ML-r2SCAN+rVV10 with HSE06 band edges predicts that Pm-3m TiTc(110) on P42/nmc ZrO2(100), fit 2 (remark: this method failed a lab check) has a barrier height Φ_Bp of 4.45 eV.
ML-r2SCAN+rVV10 predicts that amorphous aluminum-nickel-oxygen-hydrogen (41 at.% Al, 22 at.% Ni, 5 at.% O and 32 at.% H, 2.362 g/cc) (remark: a learned potential made the glass) has a bond length (mean) of 2.084 Å.
ML-r2SCAN predicts that Nb4MnSe4 in P4/m has a largest local moment of 3.59 μB.
ML-r2SCAN with HSE06 band edges gives a fluorine-on-sulfur substitution (F_S) in stannite GaZn2CuS4 (in the growth that favours it most) (remark: further charges may be stable) a formation energy in the +1 charge state with the Fermi level at the valence band maximum of 0.24 eV.
ML-r2SCAN+rVV10 gives Ba3S2 in Pnnm an average volume per atom of 38.7 Å³ per atom.
ML-r2SCAN gives Ga4Pt4Sr3 in Immm a light transmittance τ_v of a 10 nm layer of 34.8 %.
ML-r2SCAN with HSE06 band edges gives an YIr2/Si (111) Schottky contact, with interfacial Al (remark: this method failed a lab check) a barrier height Φ_Bp of 0.55 eV.
ML-r2SCAN+rVV10 gives CoNa2S2 in Pbca a phonon band center of 183 cm^-1.